All results below come from a machine-learned surrogate that estimates what the named method would give; none is a calculation or measurement. Some random noise has been added.

For reference, the surrogate HSE06 binding energy (positive if they attract) (between neutral defects) for substitutional selenium complexed with substitutional vanadium in α-Ge is 1.80 eV.
For sodium on a lattice site next to titanium on a lattice site in diamond-cubic Ge, surrogate HSE06 gives the binding energy (positive if they attract) (between neutral defects) as 2.1 eV.
If you need the total binding energy (fully separated minus clustered, neutral charge states throughout) for a single BeSV defect in diamond cubic Si, surrogate HSE06 gives 4.83 eV.
We consider an extra F atom between lattice sites attached to a monovacancy with three In substituted in its first shell in diamond cubic elemental silicon (Fd$\bar{3}$m), for which the surrogate HSE06 capture energy (drop in energy on adding one neutral interstitial to the neutral cluster) is about 2.6 eV.
The overall cluster binding energy (all species neutral, positive when more stable than the fully separated parts) for the NSiV complex in Ge, according to surrogate HSE06, is 1.7 eV.
Estimated total binding energy (neutral cluster relative to all its separate neutral parts, positive if bound) for a dopant-vacancy complex of composition SeS2V in diamond cubic Si (#227) (surrogate HSE06): 8.1 eV.
